ML estimates for real and hypothetical materials (not simulated directly).

I4/mmm K2MgH4(001) deposited on F-43m BeTe(110)
functional: ML-r2SCAN+rVV10
remark: this method failed a lab check
work of separation W_sep: 0.12 J m-2

Fm-3m K2SnCl6(111) deposited on F-43m GaP(110)
functional: ML-r2SCAN+rVV10
remark: this method failed a lab check
work of separation W_sep: 0.29 J m-2